Properties predicted by machine learning for real and hypothetical materials (not first-principles results).

We ran ML-r2SCAN with HSE06 band edges on the oxygen self-interstitial in Ga₂O₃ (R3̄c, rhombohedral) (at the allowed chemical potentials that minimize its formation energy) (remark: further charges may be stable) and found that its defect formation energy with EF halfway between the VBM and CBM is 4.30 eV. When Sr₃Au₂YO₉ (Cm, monoclinic) is calculated with ML-r2SCAN meta-GGA, the formation energy per atom is -1.97 eV per atom.